* Zr₂Th [P6/mmm, No. 191], neutral zirconium vacancy (V_Zr), Zr-rich: ML-r2SCAN defect formation energy 2.0 eV
* YMo6Se4S4 [P1], neutral Se vacancy, Se-rich: ML-r2SCAN+rVV10 defect formation energy 3.1 eV
* Ti7Cd2MoOs5 [P4/m], neutral Os vacancy, Os-rich: ML-r2SCAN defect formation energy 2.4 eV
* TaPbO₃ [Pm3̄m, No. 221], neutral oxygen vacancy (V_O), O-rich: ML-r2SCAN defect formation energy 5.0 eV
* Al₃InMg₂Te₄Se₄ [P1, No. 1], neutral selenium vacancy (V_Se), Se-rich: ML-r2SCAN+rVV10 defect formation energy 2.6 eV
* PdPbS [Cmcm, No. 63], neutral sulfur vacancy (V_S), S-rich: ML-r2SCAN defect formation energy 2.1 eV
* Co₈Zn₆Mn₃ScZr₃ [R3m, No. 160], neutral cobalt vacancy (V_Co), Co-rich: ML-r2SCAN defect formation energy 0.9 eV
* Al₃MgHo₄ [Pmm2, No. 25], neutral aluminum vacancy (V_Al), Al-rich: ML-r2SCAN defect formation energy 2.0 eV
* HgAg₂GeTe₄ [I4̄, No. 82], neutral silver vacancy (V_Ag), Ag-rich: ML-r2SCAN+rVV10 defect formation energy 0.3 eV
* InLi₃O₃ [R3̄c, No. 167], neutral indium vacancy (V_In), In-rich: ML-r2SCAN defect formation energy 8.3 eV
* SrGa2SiN4 [I-42m], neutral Ga vacancy, Ga-rich: ML-r2SCAN defect formation energy 5.9 eV
* InAgTlLiS₄ [I4̄, No. 82], neutral silver vacancy (V_Ag), Ag-rich: ML-r2SCAN+rVV10 defect formation energy 1.4 eV